Estimated by a model fitted to DFT

SiC (F-43m), Zn migration by the interstitial mechanism, 3C, charge 0 | ML-predicted r²SCAN | migration barrier 1.4 eV
bixbyite In2O3 (Ia-3), Ca on In's site next to Sn on In's site | ML-HSE06 | E_bind (Ca_In^{×} + Sn_In^{•} ⇌ (Ca_In-Sn_In)^{•}, positive = bound) 0.22 eV
θ-alumina, Fe_i-Zr_Al associate | ML-HSE06 | E_bind (Zr_Al^{•} + Fe_i^{••} ⇌ (Zr_Al-Fe_i)^{•••}, positive = bound) -0.99 eV
monoclinic HfO2 (P21/c), Se on O's site next to Zr on Hf's site | estimated HSE06 | E_bind (Se_O^{••••} + Zr_Hf^{×} ⇌ (Se_O-Zr_Hf)^{••••}, positive = bound) 0.05 eV
zinc-blende gallium arsenide, O_As-La_Ga associate | ML-predicted HSE06 | E_bind (La_Ga^{×} + O_As′ ⇌ (La_Ga-O_As)′, positive = bound) 1.24 eV
monoclinic ZrO2 (P21/c), Cd on Zr's site next to interstitial F | ML-HSE06 | E_bind (Fermi level at the host's own trapped hole's level, positive = bound) 0.74 eV
diamond-cubic Ge (Fd-3m), Cr on Ge's site next to Ga on Ge's site | surrogate HSE06 | E_bind (neutral pair from neutral constituents, positive = bound) 0.1 eV
beta-gallium oxide, S_O-Mo_Ga associate | ML-predicted HSE06 (remark: shallow levels aren't counted) | (0/+) thermodynamic transition level above the valence band edge 3.06 eV
α-quartz silica (P3221), Be_i-Va_Si associate | ML-predicted HSE06 (remark: shallow levels aren't counted) | (3-/2-) thermodynamic transition level above the valence band edge 7.24 eV
SnO2 (P42/mnm), Br migration by the vacancy mechanism, rutile, on O's site, paired with a vacancy of O, charge +1 | ML-HSE06 | migration barrier 3.16 eV
InGaZnO4 (IGZO) (P2/m), Sr_In-Al_Ga associate, compositionally ordered alloy | surrogate HSE06 | E_bind (Fermi level at the conduction band minimum, positive = bound) 0.01 eV
diamond cubic silicon (Fd-3m), Zn_Si-Ru_Si associate | estimated HSE06 | E_bind (neutral pair from neutral constituents, positive = bound) 2.76 eV
GeO2 (P3121), Mo migration by the interstitial mechanism, α-quartz, charge +3 | ML-predicted HSE06 | migration barrier 1.05 eV